Surrogate-model predictions

baddeleyite (O₂Zr), pair made of substitutional S on the O site and substitutional F on the O site; ML-hybrid DFT (HSE06); association energy (energy released on pairing) for (F_O–S_O) (q = -1) from F_O (q = 0) + S_O (q = -1) 0.37 eV
ordered Hf₀.₅Zr₀.₅O₂ [Pc], pair made of substitutional Lu on the Hf site and substitutional Al on the Hf site, ordered alloy structure; ML-hybrid DFT (HSE06); association energy (energy released on pairing) for (Al_Hf–Lu_Hf) (q = -2) from Al_Hf (q = -1) + Lu_Hf (q = -1) -0.05 eV
4H-CSi, N interstitial migration, singly positive; estimated hybrid DFT (HSE06); migration barrier 2.65 eV
tetragonal O₃SrTi, pair made of interstitial Cl and a vacancy on the Sr sublattice; ML-predicted hybrid DFT (HSE06); association energy (energy released on pairing) for E_F at the CBM 0.52 eV
beta-Ga₂O₃ [C2/m], pair made of substitutional Mo on the Ga site and substitutional Cl on the O site; ML-predicted hybrid DFT (HSE06) (remark: shallow levels aren't counted); (4+/3+) level relative to the valence band maximum 1.02 eV
α-Al2O3 [R-3c], N on O's site next to W on Al's site; surrogate hybrid DFT (HSE06) (remark: shallow levels aren't counted); (2+/+) level's depth below the conduction band minimum 5.12 eV
monoclinic HfO₂, pair made of interstitial H and substitutional Re on the Hf site; ML-hybrid DFT (HSE06); association energy (energy released on pairing) for neutral defects 1.87 eV
quartz (O₂Si) [P3₂21], pair made of substitutional Sn on the Si site and substitutional Sc on the Si site; ML-hybrid DFT (HSE06); association energy (energy released on pairing) for E_F at the VBM 0.39 eV
zinc-blende AsB, Au interstitial migration, singly positive; surrogate hybrid DFT (HSE06); migration barrier 1.19 eV
zinc-blende SZn, pair made of interstitial K and substitutional Sc on the Zn site; estimated hybrid DFT (HSE06); association energy (energy released on pairing) for E_F at midgap -0.21 eV
InP, pair made of interstitial Cl and substitutional Li on the In site; ML-estimated hybrid DFT (HSE06) (remark: shallow levels aren't counted); (+/0) level relative to the valence band maximum 0.16 eV
wurtzite GaN [P63mc], Be on Ga's site next to interstitial N; estimated hybrid DFT (HSE06); association energy (energy released on pairing) for neutral defects 3.18 eV
rutile O₂Ti [P4₂/mnm], pair made of substitutional W on the Ti site and substitutional F on the O site; ML-hybrid DFT (HSE06); association energy (energy released on pairing) for (F_O–W_Ti) (q = +1) from F_O (q = +1) + W_Ti (q = 0) 0.03 eV
beta-N₄Si₃, pair made of substitutional Re on the Si site and substitutional P on the Si site; surrogate hybrid DFT (HSE06) (remark: shallow levels aren't counted); (3+/2+) level's depth below the conduction band minimum 5.55 eV
AlN, pair made of interstitial K and substitutional S on the N site; estimated hybrid DFT (HSE06) (remark: shallow levels aren't counted); (+/0) level relative to the valence band maximum 4.8 eV
AlAs [F-43m], F migration by the vacancy mechanism, zinc-blende, on As's site, paired with a vacancy of As, charge +3; surrogate DFT (r2SCAN); migration barrier 2.34 eV
OZn, pair made of substitutional P on the Zn site and substitutional In on the Zn site; ML-predicted hybrid DFT (HSE06) (remark: shallow levels aren't counted); (4+/2+) level relative to the valence band maximum 1.27 eV
cubic O₃Y₂ [Ia3̄], pair made of a vacancy on the Y sublattice and substitutional In on the Y site; ML-hybrid DFT (HSE06) (remark: shallow levels aren't counted); (+/0) level relative to the valence band maximum 1.01 eV
α-quartz GeO₂, Co interstitial migration, net charge 0; ML-hybrid DFT (HSE06); migration barrier 0.46 eV
A-La₂O₃, pair made of interstitial Li and substitutional Cd on the La site; ML-estimated hybrid DFT (HSE06); association energy (energy released on pairing) for (Cd_La–Liᵢ) (q = -2) from Cd_La (q = -3) + Liᵢ (q = +1) 1.09 eV